Estimated by a model fitted to DFT

ML-predicted DFT-HSE06 gives the complex formed by a substitutional Al impurity at the Zr site and a Zr monovacancy (AlZr–VZr) in monoclinic zirconia (P2_1/c, no. 14) a binding energy (positive if they attract) (between neutral defects) of 1.09 eV.
ML-DFT-HSE06 gives the complex formed by a substitutional Cl impurity at the O site and antisite Y on the O sublattice (ClO–YO) in cubic yttrium oxide a binding energy (positive if they attract) (Cl_O(-1) + Y_O(-1) → Cl_O–Y_O(-2)) of 0.76 eV.
ML-estimated DFT-HSE06 gives the complex formed by a substitutional Mn impurity at the Zn site and an O monovacancy (MnZn–VO) in InGaZnO4 (IGZO) (P2/m, no. 10) (ordered alloy structure) a binding energy (positive if they attract) (Mn_Zn(0) + v_O(0) → Mn_Zn–v_O(0)) of 0.03 eV.
estimated DFT-HSE06 gives the complex formed by a substitutional As impurity at the N site and a substitutional Re impurity at the Al site (AsN–ReAl) in AlN (aluminum nitride) a binding energy (positive if they attract) (As_N(+1) + Re_Al(+2) → As_N–Re_Al(+3)) of 0.23 eV.
estimated DFT-HSE06 predicts that the complex formed by a substitutional La impurity at the Hf site and a substitutional Ni impurity at the Hf site (LaHf–NiHf) in baddeleyite-type hafnium oxide has a binding energy (positive if they attract) (La_Hf(-1) + Ni_Hf(-3) → La_Hf–Ni_Hf(-4)) of -0.19 eV.
ML-estimated DFT-HSE06 predicts that Cl on Te's site next to Fe on Cd's site in zinc-blende CdTe (F-43m) has a binding energy (positive if they attract) (Cl_Te(+1) + Fe_Cd(0) → Cl_Te–Fe_Cd(+1)) of 0.25 eV.
ML-predicted DFT-HSE06 gives vanadium (V, which isn't a vacancy) on Si's site next to interstitial Cu in 4H-SiC (P63mc) a binding energy (positive if they attract) (vanadium_Si(-1) + Cu_i(-1) → vanadium_Si–Cu_i(-2)) of 0.51 eV.
ML-predicted DFT-HSE06 predicts that N on C's site next to interstitial Cr in C (Fd-3m) has a binding energy (positive if they attract) (between neutral defects) of 3.58 eV.